About these data: all values are estimated by a machine-learned model of the named method and are neither calculated nor measured. Some random noise has been added.

Turning to the AlV complex in diamond-cubic Ge (Fd-3m) with an interstitial S atom attached, the surrogate HSE06 hybrid DFT trap binding energy (last interstitial only, all species neutral, positive if trapped) amounts to 3.9 eV.
When Rh(001) on CaF₂(111) (fluorite type) with Al impurities at 3.9e14 cm⁻² where the two meet (remark: not checked against measurements) is treated with surrogate r2SCAN meta-GGA, the interfacial work of separation is 0.6 J/m^2.
If surrogate r2SCAN meta-GGA is used for interstitial Al where Ir meets Si(001) (remark: an idealized interface), the resulting interface segregation energy (lowest-energy interface site minus semiconductor bulk site) is about -3.5 eV.
The surrogate r2SCAN meta-GGA interface segregation energy for a substitutional In atom at the buried interface of V₃Pd-covered Si(110) (remark: an idealized interface) is about -1.5 eV.
Modelling CuZn(110) on Mg-terminated KMgF₃(001) (cubic perovskite type) with an amount of Al equivalent to 0.25 ML between them (remark: not checked against measurements) with surrogate r2SCAN meta-GGA, one finds that the work of separation after relaxation is 0.4 J/m^2.
With the surrogate HSE06 hybrid DFT functional, the stepwise interstitial binding energy for the Ta_i defect held at the dopant-decorated vacancy TeV in diamond-cubic Ge (Fd$\bar{3}$m) (remark: all defects neutral) works out to 2.6 eV.
Going by surrogate HSE06 hybrid DFT, the interstitial detachment energy (cost of moving the added interstitial far from the cluster, all species neutral) for the complex formed when interstitial Cu joins a single ZnV defect in α-Ge should be 3.1 eV.
What does surrogate r²SCAN+rVV10 give for the relaxed separation work of Co(0001) on HfO₂(001) (tetragonal zirconia structure) with N at 3.9 atoms per nm² where the two meet (remark: this method failed a lab check: a work of adhesion's change between two substrates)? 1.1 J/m^2.
Within the surrogate r2SCAN meta-GGA approximation, the interfacial work of separation for the Pb(001)/TiO2-terminated SrTiO₃(001) (cubic perovskite type) interface with S impurities at 1.4e15 cm⁻² (remark: not checked against measurements) takes the value 0.05 J/m^2.
If surrogate r²SCAN+rVV10 is used for Ag(111) bonded to LaScO₃(001) (orthorhombic perovskite type) with 10.7 atoms/nm² of H in between (remark: this method failed a lab check: a work of adhesion's change between two substrates), the resulting relaxed work of separation is 0.47 J/m^2.
